Estimates for ideal, clean interfaces

Task: estimate the ML-predicted r2SCAN+rVV10 result for the monoclinic As2Te3(100)/cubic HfO2(110) interface.
Answer: ideal work of separation 0.28 J/m^2

Q: What does ML-predicted r2SCAN+rVV10 give for P6/mmm TaB2(10-11) on I-42d CdSnAs2(110) (remark: this method failed a lab check: work of separation)?
A: The ideal work of separation is 1.42 J/m^2.

Task: estimate the ML-predicted r2SCAN+rVV10 result for the cubic NaI(100)/cubic ScNiSb(110) interface.
Answer: ideal work of separation 0.46 J/m^2

Task: estimate the ML-predicted r2SCAN+rVV10 result for the cubic PtP2(100)/tetragonal PbBrF(001) interface.
Answer: ideal work of separation 0.64 J/m^2

Q: What does ML-predicted r2SCAN+rVV10 give for the hexagonal Tc(0001)/cubic Ni3Ge(100) interface?
A: The ideal work of separation is 5.28 J/m^2.

Q: What does ML-predicted r2SCAN+rVV10 give for the cubic TaN(100)/cubic NbIr3(110) interface?
A: The ideal work of separation is 4.18 J/m^2.

Q: What does ML-predicted r2SCAN+rVV10 give for the tetragonal ZnGeP2(110)/orthorhombic CaTiO3(001) interface?
A: The ideal work of separation is 1.04 J/m^2.

Q: What does ML-predicted r2SCAN+rVV10 give for the orthorhombic LaRh(001)/cubic RuS2(100) interface (remark: this method failed a lab check: work of separation)?
A: The ideal work of separation is 2.07 J/m^2.

Q: What does ML-predicted r2SCAN+rVV10 give for P6/mmm ScB2(0001) on Pm-3m NdCd(100)?
A: The ideal work of separation is 4.05 J/m^2.

Q: What does ML-predicted r2SCAN+rVV10 give for the tetragonal RbAlF4(001)/cubic GaN(100) interface?
A: The ideal work of separation is 0.37 J/m^2.

Q: What does ML-predicted r2SCAN+rVV10 give for the tetragonal Y2BiO2(101)/cubic TiRu(100) interface?
A: The ideal work of separation is 2.3 J/m^2.

Q: What does ML-predicted r2SCAN+rVV10 give for Pm-3m Ni3Ge(100) on Fm-3m BaSe(100) (remark: this method failed a lab check: work of separation)?
A: The ideal work of separation is 1.51 J/m^2.

Task: estimate the ML-predicted r2SCAN+rVV10 result for the cubic TbZn(100)/cubic LiZn(111) interface.
Answer: ideal work of separation 1.81 J/m^2

Q: What does ML-predicted r2SCAN+rVV10 give for the tetragonal LaOF(001)/orthorhombic Ba2PdF6(100) interface?
A: The ideal work of separation is 1.43 J/m^2.

Q: What does ML-predicted r2SCAN+rVV10 give for the cubic CaSe(100)/orthorhombic Sc2Te3(001) interface?
A: The ideal work of separation is 0.38 J/m^2.

Task: estimate the ML-predicted r2SCAN+rVV10 result for the cubic Al(111)/tetragonal GeO2(100) interface (remark: this method failed a lab check: work of separation).
Answer: ideal work of separation 1.67 J/m^2